# Properties predicted by machine learning for real and hypothetical materials (not simulated directly)

ML-r2SCAN+U predicts that LaInPuO6 (space group C2/c, no. 15) has a formation energy per atom of -2.76 eV atom⁻¹.